Surrogate-model predictions

formula, symmetry, case, theory, result
monoclinic hafnium(IV) oxide, "P2_1/c, No. 14", Li at an interstitial site adjacent to a vacant O site, ML-HSE06, binding energy Eb for EF = Ev + Eg/2 (positive means attraction) -0.17 eV
alpha-aluminum(III) oxide, -, Zn-on-Al substitution adjacent to a Ca-on-Al substitution, ML-HSE06, binding energy Eb for neutral defects (positive means attraction) 0.58 eV